Surrogate-model predictions

[ML-estimated r²SCAN+rVV10] Ge(100)/hexagonal BN(0001): ideal work of separation = 0.29 J/m2